Learned estimates of DFT results (not calculations)

Compound & Space group & Theory & Result \\
\hline
Zr2SnSb3 & P-4m2 & ML-DFT-r2SCAN & plasma energy 3.4 eV \\
Hf4ZnC2N & P63/mmc, hexagonal & ML-DFT-r2SCAN & plasma energy ħω_p (r2SCAN) 3.3 eV \\
LaIn3Ag3 & P-3m1 & ML-DFT-r2SCAN & plasma energy 4.5 eV \\
AgAlSn intermetallic & P4/nmm, tetragonal & ML-DFT-r2SCAN & plasma energy 7.0 eV \\
BaNi2Ga3 intermetallic & Cmcm, orthorhombic & ML-DFT-r2SCAN & plasma energy 3.0 eV \\
NbNiSn intermetallic & Pnma, orthorhombic & ML-r²SCAN, from the Fermi surface & directionally averaged Drude plasma energy 2.6 eV \\
Zr3P2AuZn3 & I4/mcm, tetragonal & ML-DFT-r2SCAN & plasma energy 3.0 eV \\
magnesium rhodium silicide (Mg5Rh6Si) & Cmmm, orthorhombic & ML-DFT-r2SCAN & plasma energy 5.7 eV \\
In4NiTi intermetallic & P21/m, monoclinic & ML-DFT-r2SCAN & plasma energy 3.1 eV \\
Nb5VRu6 intermetallic & Immm, orthorhombic & ML-DFT-r2SCAN & plasma energy 3.5 eV \\
BaInAu4Bi2 & R-3m & ML-r²SCAN+rVV10 & plasma energy 4.4 eV \\
Y2GeS & R3, rhombohedral & ML-r²SCAN+rVV10 & plasma energy 1.4 eV \\